Neural-network predictions (not simulated directly)

Calculations on the (0001) surface plane of RaSn3Te4 in R-3m, no. 166 with ML-r2SCAN+rVV10 yield a surface energy of 0.4 J/m².